Machine-learning estimates, not calculations

## 3C-SiC in F-43m, nearest-neighbor pair of a V_C vacancy and substitutional F on the C sublattice
estimated HSE06 results
binding energy for all-neutral constituents: 1.78 eV

## HfO2 in Pca21, Pd migration by the interstitial mechanism, polar orthorhombic, charge +2
surrogate r2SCAN results
migration barrier: 2.18 eV

## Ge-I, B on Ge's site next to Sb on Ge's site
estimated HSE06 results
binding energy (positive if they attract) (B_Ge(-1) + Sb_Ge(+1) → B_Ge–Sb_Ge(0)): 0.34 eV

## ZB GaAs, nearest-neighbour pair of a single Si atom replacing As and a single Fe atom replacing Ga
ML-predicted HSE06 results
binding energy, neutral complex from neutral partners: 0.28 eV

## θ-Al2O3, Be atom at an interstitial site beside a Sn_Al substitution
ML-estimated HSE06 results
remark: shallow levels aren't counted
+1/-1 level, VBM-referenced: 5.62 eV

## Hf0.5Zr0.5O2 in hafnia's polar orthorhombic form, with Hf and Zr in alternate (001) planes, nearest-neighbor pair of Y in place of one Hf atom and I on the O site
ML-estimated HSE06 results
remark: shallow levels aren't counted
transition level above valence band (+4/+2): 0.75 eV

## sphalerite (ZnS), O on S's site next to interstitial Cr
ML-predicted HSE06 results
stabilization energy of the pair in O_S(0) + Cr_i(+1) → O_S–Cr_i(+1): 0.38 eV

## hexagonal GaN, Ti on Ga's site next to interstitial Be
ML-predicted HSE06 results
binding energy associated with Ti_Ga(0) + Be_i(+2) → Ti_Ga–Be_i(+2): 0.36 eV

## WSe2 in P63/mmc, vanadium migration by the interstitial mechanism, bulk 2H, charge +2
ML-predicted DFT-r2SCAN results
migration barrier: 1.52 eV

## rutile TiO2 in P42/mnm, C on O's site next to Hf on Ti's site
surrogate HSE06 results
energy lowering upon pairing, C_O(+6) + Hf_Ti(0) → C_O–Hf_Ti(+6): 0.09 eV

## beta-Si3N4, C on Si's site next to Mg on Si's site
estimated HSE06 results
Fermi-level-dependent binding energy at the conduction band's bottom: -1.77 eV

## h-BN, complex of the Mn-on-B substitution and substitutional Be on the B site at nearest-neighbour separation
surrogate HSE06 results
binding energy (attraction positive) for Be_B(0) + Mn_B(+1) → Be_B–Mn_B(+1): 2.12 eV

## GeO2 in P42/mnm, manganese migration by the interstitial mechanism, rutile, charge +2
ML-predicted r2SCAN results
energy barrier for diffusion (excluding formation): 0.38 eV

## rock-salt MgO, I_int in charge state +3
ML-r2SCAN results
rate-limiting migration barrier: 2.15 eV

## BeO in P63mc, vacancy-mediated Nb diffusion, wurtzite, on Be's site, paired with a vacancy of Be, charge +1
ML-predicted r2SCAN results
diffusion barrier: 2.68 eV

## monoclinic ZrO2 in P21/c, Cl substituting for O next to Hf substituting for Zr
surrogate HSE06 results
binding energy with the Fermi level at the conduction band's bottom: 0.16 eV

## cubic BAs, Te_As-O_i pair
estimated HSE06 results
binding energy at E_F = the conduction band's bottom: 0 eV

## zinc-blende AlAs, nearest-neighbour configuration of the Ta_Al substitutional defect and F on the As sublattice
ML-HSE06 results
association energy for F_As(+1) + Ta_Al(+1) → F_As–Ta_Al(+2): 0.85 eV

## crystalline InGaZnO4, with Ga and Zn ordered in rows, Hf_Ga-V_Ga pair
ML-HSE06 results
remark: shallow levels aren't counted
E(-1/-2) − E_VBM: 1.37 eV

## wurtzite AlN in P63mc, nearest-neighbour pair of a vacant N site and Fe at an interstitial site
surrogate HSE06 results
remark: shallow levels aren't counted
transition level above valence band (0/-1): 4.41 eV

## zinc-blende SiGe, substitutional Mg on the Si site adjacent to one Li atom in an interstitial position, an ordered alloy
estimated HSE06 results
binding energy (positive if they attract) (Mg_Si(-2) + Li_i(+1) → Mg_Si–Li_i(-1)): 0.88 eV

## bixbyite Sc2O3, nearest-neighbor pair of Na substituting for Sc and C in place of one Sc atom
ML-HSE06 results
defect-pair binding energy for C_Sc(+1) + Na_Sc(-2) → C_Sc–Na_Sc(-1): 1.1 eV

## diamond cubic Si in Fd-3m, interstitial Cu atom and interstitial Na on neighbouring sites
estimated HSE06 results
remark: shallow levels aren't counted
+2/+1 level relative to the VBM: 0.63 eV

## β-Ga2O3, Al substituting for Ga directly beside Cd occupying one Ga site
ML-predicted HSE06 results
remark: shallow levels aren't counted
energy of the 0/-1 transition above the valence band top: 0.95 eV

## Cu2O in Pn-3m, nearest-neighbor pair of scandium in place of one copper atom and sodium replacing a copper atom
estimated HSE06 results
remark: shallow levels aren't counted
transition level above valence band (+1/0): 1.66 eV

## bixbyite Y2O3, 1NN complex of substitutional Mg on the Y site with a single Zn atom replacing Y
ML-predicted HSE06 results
neutral binding energy: 0.95 eV

## hexagonal La2O3 in P-3m1, C on O's site next to interstitial Cr
ML-HSE06 results
pair binding energy for a Fermi level at the conduction band's bottom: 0.27 eV

## cubic diamond (C), vanadium in an interstitial position neighboring vanadium in an interstitial position
ML-estimated HSE06 hybrid DFT results
remark: shallow levels aren't counted
(0/-) charge transition level above the VBM: 5.06 eV

## zinc-blende GaP, Ta atom occupying a Ga site beside Lu on the Ga site
ML-HSE06 results
complex binding energy, Lu_Ga(0) + Ta_Ga(0) → Lu_Ga–Ta_Ga(0): 0.16 eV

## α-quartz SiO2, interstitial S atom in charge state +2
ML-HSE06 results
diffusion barrier: 0.94 eV

## bulk 2H-WS2, C_S-Si_S pair
surrogate HSE06 results
remark: shallow levels aren't counted
transition level above valence band (-1/-2): 1.27 eV

## bixbyite In2O3, F_i-O_i complex
ML-predicted HSE06 results
binding energy for E_F pinned at the conduction band's bottom: -0.03 eV